Approximate values: calculated results with some random noise added.

We consider N on O's site next to Sc on Mg's site in MgO (Fm-3m), for which the approximate PBE0 binding energy (N_O^{-1} + Sc_Mg^{+1} ⇌ (N_O–Sc_Mg)^{0}, energy released on pairing) is about 0.95 eV.
Our approximate HSE estimate of the binding energy (C_O^{+4} + V_O^{+2} ⇌ (C_O–V_O)^{+6}, energy released on pairing) for the complex formed by an O vacancy and C replacing O in monoclinic HfO2 (P21/c) (remark: C_O–v_O(+6) may not be converged) is about -1.12 eV.
Approximate HSE puts the binding energy (N_O^{+2} + Sr_Hf^{-2} ⇌ (N_O–Sr_Hf)^{0}, energy released on pairing) for the complex formed by Sr replacing Hf and N replacing O in polar orthorhombic HfO2 (Pca21) at 1.63 eV.
Here the binding energy (B_Si^{-1} + Mg_Si^{+1} ⇌ (B_Si–Mg_Si)^{0}, energy released on pairing) for the complex formed by Mg replacing Si and B replacing Si in 4H-SiC (remark: B_Si–Mg_Si can rearrange into a lower defect) is given by approximate HSE as 0.5 eV.
Estimated binding energy (Hf_Al^{0} + S_N^{+1} ⇌ (Hf_Al–S_N)^{+1}, energy released on pairing) for the complex formed by S replacing N and Hf replacing Al in AlN (approximate r²SCAN): -0.3 eV.
The approximate PBE0 prediction for the binding energy (Hf_Ga^{+1} + In_Ga^{0} ⇌ (Hf_Ga–In_Ga)^{+1}, energy released on pairing) of the complex formed by In replacing Ga and Hf replacing Ga in beta-Ga2O3 (C2/m) is 0.1 eV.
The binding energy (C_As^{-1} + Sn_In^{+1} ⇌ (C_As–Sn_In)^{0}, energy released on pairing) for the complex formed by Sn replacing In and C replacing As in CuAu-type InGaAs2 (atomically ordered alloy), according to approximate HSE, is about 0.35 eV.
